Ag2GeO3(010)/InAs(110) was studied in ML-r²SCAN+rVV10 (remark: this method failed a lab check), where its interfacial work of separation equals 1.39 J/m².

tetragonal Co2InGaS4 [I-42m] (300 K) was studied in ML-r²SCAN+rVV10, where its isotopically pure κ_ph equals 11.3 W/mK.

Within ML-r2SCAN meta-GGA, amorphous SiTaMgTiOxNy (Si:Ta:Mg:Ti = 63:19:14:4, O:N = 72:28) (remark: a learned potential made the glass) is found to have an estimated band gap including tail states of 2.48 eV.

the interface of Si0.71875Ge0.1875Sn0.09375 with Si0.3125Ge0.6875 on Si0.75Ge0.25(001) was studied in ML-HSE06 with spin–orbit coupling (remark: this method failed a lab check), where its VBM of the first layer relative to the second layer equals -0.17 eV.

Within ML-r2SCAN meta-GGA, the amorphous SiO2/HfO2 interface modified by an oxide layer of 50 at.% Ce and 50 at.% Gd on a cation basis (remark: a learned potential made the glass; this method failed a lab check; the HfO2 is largely crystalline) is found to have a ΔV_T of -0.475 V.

Within ML-r2SCAN meta-GGA, crystalline MoV on amorphous HfSiO4 (remark: a learned potential made the glass; this method failed a lab check) is found to have a metal gate effective work function of 4.21 eV.

Within ML-r²SCAN+rVV10, amorphous Hf0.65W0.35O2.35 (remark: a learned potential made the glass) is found to have a per-atom formation energy of -3.09 eV per atom.

The (311) surface of CaAu2Ba [Fm-3m] was studied in ML-r2SCAN meta-GGA, where its E_surf equals 0.56 J/m².

Within ML-r2SCAN meta-GGA, orthorhombic TiRuGe [Pnma] is found to have an estimated electronic band gap of 0.00 eV.

Tutton salt K2Zn(SeO4)2·6H2O was studied in ML-HSE06 hybrid DFT, where its estimated electronic band gap equals 5.93 eV.

Within ML-HSE06 hybrid DFT, a Cr dopant on an In site (Cr_In) in tetragonal Ag2InGaTe4 [I-4] (remark: further charges may be stable) is found to have a transition level ε(−1/0) measured from the VBM of 0.41 eV.

triclinic C7H12AgFN2O7S [P-1] was studied in ML-r²SCAN+rVV10, where its effective mass of holes equals 9.0 m_e.

Within ML-r²SCAN+rVV10, Imma SiB3(110) on Pm-3m BaZrO3(110) (remark: this method failed a lab check) is found to have an interfacial work of separation of 2.03 J/m².

Li3AlGa2H12 [P2/c] was studied in ML-r2SCAN meta-GGA, where its electron effective mass m* equals 0.70 m_e.

Within ML-r2SCAN meta-GGA, monoclinic CaRuF5 [C2/c] is found to have an effective mass of holes of 7.2 m_e.

single-layer GaTe/Rh(100) was studied in ML-r²SCAN+rVV10, where its unrelaxed work of separation W_sep equals 1.64 J/m².